Estimates, from a fitted model

Columns: ML-estimated room-temperature thermal conductivity [W/(m K)]; ML-estimated Debye characteristic temperature [K]; ML-estimated modulus of compression [GPa]; ML-estimated formation enthalpy [eV per atom]
SbOCl₃: 1.08 170 13.4 -0.99
NaH4BrO2: 1.64 270 17.8 -1.22
Ga₄Se₃: 1.58 250 40.5 -0.59
Ca2TmFe3S8: 1.39 310 58 -1.37
TlSbO2: 2.03 180 26.8 -1.19
SmAs₃H₅NO₁₀ [P-1, No. 2]: 1.31 310 41.2 -1.50
BiLuO₃ [Pnma, No. 62]: 1.52 290 100 -2.52
Zr0.99Hf0.01Br3.1: 1.85 150 15.8 -1.62
K₀.₁₂Sr₀.₈₈Fe₂As₂: 2.67 260 63 -0.59
Ca₂.₈₈Fe₀.₀₉Mn₀.₀₃Al₁.₉₄Ga₀.₀₆Si₃O₁₂: 6.5 810 168 -3.39
Cd₀.₇₈Be₀.₂₂Te: 1.92 180 46.0 -0.47
RhZr₃F₁₅: 1.79 340 36.6 -3.49
ZnCl: 2.77 180 18.0 -1.16
ZnSnPN: 6.0 380 97 -0.19
ordered ErI₀.₇₅Cl₂.₂₅: 1.19 150 19.3 -2.32
BaLa2Sc2O7: 2.30 460 134 -3.78
Sn₀.₃Ca₀.₇S: 1.72 330 55 -1.81
Al₅AgO₈: 5.5 600 166 -3.09
Cd3Hf2S7: 1.36 230 65 -1.25
NaK2(OH)3: 2.06 330 23.2 -1.48
Li₅InTe₄: 1.78 200 24.2 -0.94
Mn₅Te₄I₂O₁₂: 1.51 250 47.6 -1.45
BaGa₂O₄: 3.67 360 82 -2.59
Ge0.09Sr0.91Sb2S4: 0.81 210 28.7 -0.83